Rough figures, taken from calculations and perturbed at random

When the Cr interstitial in the +1 charge state in 3C-SiC (unpaired electrons: 5) is calculated with approximate r2SCAN, the diffusion barrier (in all three dimensions) is 2.95 eV.
When S_int in the -2 charge state in Si2N2O (orthorhombic) is calculated with approximate r2SCAN, the energy barrier for diffusion (excluding formation) (along [0 0 1]) is 0.85 eV.